Machine-learning estimates, not calculations

zinc-blende ZnSe (F-43m), Ag on Zn's site next to interstitial Cl by ML-estimated HSE06 => pairing energy (> 0 is attractive) for Ag_{Zn}^0 + Cl_{i}^1+ -> (Ag_{Zn}–Cl_{i})^1+ 0.36 eV
4H-carborundum, (S_{C}–Se_{C}) defect complex by surrogate HSE06 => pairing energy (> 0 is attractive) for S_{C}^2+ + Se_{C}^0 -> (S_{C}–Se_{C})^2+ 0.09 eV
α-SnO (P4/nmm), Mg on Sn's site next to Y on Sn's site by estimated HSE06 => pairing energy (> 0 is attractive) for Mg_{Sn}^0 + Y_{Sn}^1+ -> (Mg_{Sn}–Y_{Sn})^1+ 0.09 eV
monoclinic zirconium oxide, (Cl_{O}–Li_{i}) defect complex by surrogate HSE06 => pairing energy (> 0 is attractive) for Cl_{O}^1- + Li_{i}^0 -> (Cl_{O}–Li_{i})^1- 0.41 eV
o-hafnium dioxide (Pca21), (B_{Hf}–W_{Hf}) defect complex by ML-predicted HSE06 => pairing energy (> 0 is attractive) for B_{Hf}^1+ + W_{Hf}^2+ -> (B_{Hf}–W_{Hf})^3+ 0.47 eV
α-aluminium oxide, (Fe_{Al}–Zr_{Al}) defect complex by ML-HSE06 => pairing energy (> 0 is attractive) for Fe_{Al}^2- + Zr_{Al}^1- -> (Fe_{Al}–Zr_{Al})^3- 0.63 eV
diamond cubic Si (Fd-3m), interstitial Li next to interstitial vanadium (V, which isn't a vacancy) by ML-estimated HSE06 => pairing energy (> 0 is attractive) for Li_{i}^1+ + vanadium_{i}^0 -> (Li_{i}–vanadium_{i})^1+ 0.4 eV
cubic scandium(III) oxide, (Mg_{Sc}–Y_{Sc}) defect complex by estimated HSE06 => pairing energy (> 0 is attractive) for Mg_{Sc}^0 + Y_{Sc}^0 -> (Mg_{Sc}–Y_{Sc})^0 0.15 eV
wurtzite GaN (P63mc), Li on Ga's site next to Sn on Ga's site by ML-predicted HSE06 => pairing energy (> 0 is attractive) for neutral pair from neutral constituents 3.23 eV
zinc-blende gallium(III) arsenide, (Mo_{Ga}–O_{As}) defect complex by estimated HSE06 => pairing energy (> 0 is attractive) for EF at the VBM 0.07 eV
wurtzite aluminium nitride, (Te_{N}–W_{Al}) defect complex by estimated HSE06 => pairing energy (> 0 is attractive) for Te_{N}^0 + W_{Al}^1- -> (Te_{N}–W_{Al})^1- 2.36 eV
rutile stannic oxide, (Ga_{O}–W_{Sn}) defect complex by ML-HSE06 => pairing energy (> 0 is attractive) for EF at the VBM -2.4 eV